At the ML-r2SCAN+rVV10 level, amorphous Sb29Ag16S55 (remark: a learned potential made the glass) shows a formation energy of -0.16 eV per atom.